Machine-learning estimates, not calculations

{"formula": "CoAl(110) on YAlO3(010) (orthorhombic perovskite structure)", "xc": "ML-estimated r2SCAN+rVV10", "remark": "this method failed a lab check: a work of adhesion's change between two substrates", "W_sep [J m-2]": 1.96}
{"formula": "Fm-3m LaSb(100) on Pm-3n V3Ge(100)", "xc": "ML-estimated r2SCAN+rVV10", "W_sep [J m-2]": 2.52}
{"formula": "aluminum(111) (Fm-3m)/tungsten mononitride (10-10) (P-6m2) interface", "xc": "ML-estimated r2SCAN+rVV10", "W_sep [J m-2]": 1.63}
{"formula": "trimolybdenum silicide (100) (Pm-3n)/lead(100) (Fm-3m) interface", "xc": "ML-estimated r2SCAN+rVV10", "W_sep [J m-2]": 2.35}
{"formula": "P63/mmc Ta4AlC3(0001) on P63/mmc NbSe2(0001)", "xc": "ML-estimated r2SCAN+rVV10", "W_sep [J m-2]": 2.36}
{"formula": "Fm-3m Pt(100) on R-3c Ni3C(10-14)", "xc": "ML-estimated r2SCAN+rVV10", "W_sep [J m-2]": 4.39}
{"formula": "Ba3SnO(111) (Pm-3m)/Nb5Te4(100) (I4/m) interface", "xc": "ML-estimated r2SCAN+rVV10", "W_sep [J m-2]": 0.83}
{"formula": "hafnium(10-11) (P63/mmc)/tantalum diboride (10-11) (P6/mmm) interface", "xc": "ML-estimated r2SCAN+rVV10", "W_sep [J m-2]": 4.34}
{"formula": "chromium(100) (Im-3m)/hafnium(0001) (P63/mmc) interface", "xc": "ML-estimated r2SCAN+rVV10", "W_sep [J m-2]": 3.35}
{"formula": "MgAg(110) (Pm-3m)/TaIr3(100) (Pm-3m) interface", "xc": "ML-estimated r2SCAN+rVV10", "W_sep [J m-2]": 3.6}
{"formula": "ruthenium(0001) (P63/mmc)/titanium nitride (100) (Fm-3m) interface", "xc": "ML-estimated r2SCAN+rVV10", "W_sep [J m-2]": 2.68}
{"formula": "nickel(II) sulfide (02-21) (R3m)/dihafnium silicide (001) (I4/mcm) interface", "xc": "ML-estimated r2SCAN+rVV10", "W_sep [J m-2]": 4.24}
{"formula": "TiIr3(100) (Pm-3m)/ErMg(111) (Pm-3m) interface", "xc": "ML-estimated r2SCAN+rVV10", "W_sep [J m-2]": 4.23}
{"formula": "Pm-3m ZrRu(100) on P63/mmc Nd(0001)", "xc": "ML-estimated r2SCAN+rVV10", "W_sep [J m-2]": 3.68}
{"formula": "palladium monogermanide (101) (Pnma)/indium bismuthide (001) (P4/nmm) interface", "xc": "ML-estimated r2SCAN+rVV10", "W_sep [J m-2]": 1}
{"formula": "Fm-3m Pt(110) on P6222 NbSi2(0001)", "xc": "ML-estimated r2SCAN+rVV10", "W_sep [J m-2]": 4.83}
{"formula": "TiGa3(001) (I4/mmm)/VTc(111) (Pm-3m) interface", "xc": "ML-estimated r2SCAN+rVV10", "W_sep [J m-2]": 4.3}
{"formula": "tungsten disilicide (001) (I4/mmm)/V3S(100) (I-42m) interface", "xc": "ML-estimated r2SCAN+rVV10", "W_sep [J m-2]": 3.92}
{"formula": "Pnma NiGe(101) on Fm-3m TaC(100)", "xc": "ML-estimated r2SCAN+rVV10", "W_sep [J m-2]": 2.58}
{"formula": "Mg(0001) on CeO2(111) (fluorite structure)", "xc": "ML-estimated r2SCAN+rVV10", "remark": "this method failed a lab check: a work of adhesion's change between two substrates", "W_sep [J m-2]": 1.69}
{"formula": "titanium aluminide (101) (P4/mmm)/silver aluminum telluride (101) (I-42d) interface", "xc": "ML-estimated r2SCAN+rVV10", "remark": "this method failed a lab check: work of separation", "W_sep [J m-2]": 1.46}
{"formula": "silver aluminum selenide (101) (I-42d)/lead selenide (110) (Fm-3m) interface", "xc": "ML-estimated r2SCAN+rVV10", "W_sep [J m-2]": 0.67}
{"formula": "Cu3Au(111) on B-ended MgB2(0001) (aluminium diboride structure)", "xc": "ML-estimated r2SCAN+rVV10", "remark": "this method has passed no lab check, and failed one on pairs that react", "W_sep [J m-2]": 3.59}
{"formula": "Al3Sc(111)/calcium stannate (001)", "xc": "ML-estimated r2SCAN+rVV10", "remark": "this method failed a lab check: a work of adhesion's change between two substrates", "W_sep [J m-2]": 2.6}